Machine-learning estimates, not calculations

Task: estimate the surrogate DFT-HSE06 result for C on O's site next to interstitial Be in monoclinic HfO2 (P21/c).
Answer: binding energy (positive if they attract) (between neutral defects) 5.33 eV